| Formula | Space group | System | Method | Isotope-pure κ$_{ph}$ at T = 300 K, averaged over directions (BTE, r2SCAN) [W/m·K] |
|---|---|---|---|---|
| Rb$_{2}$PtC$_{2}$ | P4$_{1}$22 | temperature: 300 | ML-r²SCAN | 4.6 |